Al3TlBiClF14 in P21 / ML-r²SCAN / hole mass 10.2 m_e